## Ni5Ga4In2 (P-3m1)
ML-r2SCAN results
phonon-limited resistivity at 300 K: 11 μΩ cm